Compound & Symmetry & System & Functional & Heat of solution from its element [eV] \\
\hline
tin & I4$_{1}$/amd & single yttrium impurity atom & ML-r2SCAN meta-GGA & -1.18 \\
nickel & P6$_{3}$/mmc & single silver impurity atom & ML-r2SCAN meta-GGA & 1.21 \\
indium & I4/mmm & single tin impurity atom & ML-r2SCAN meta-GGA & 0.41 \\
copper & - & single selenium impurity atom & ML-r2SCAN meta-GGA & 0.71 \\
scandium & P6$_{3}$/mmc & single silver impurity atom & ML-r2SCAN meta-GGA & -0.12 \\
Hf & P63/mmc & dilute Ti solute & ML-r2SCAN meta-GGA & 0.21 \\
molybdenum & - & single hafnium impurity atom & ML-r2SCAN meta-GGA & -0.46 \\